{"compound": "hexagonal YAuSi", "space_group": "P6₃mc", "method": "ML-DFT-r2SCAN", "zero point energy [meV/atom]": 29.9}
{"compound": "orthorhombic PCo", "space_group": "Cmcm", "method": "ML-DFT-r2SCAN", "interband ε2 (3 eV)": 13.3}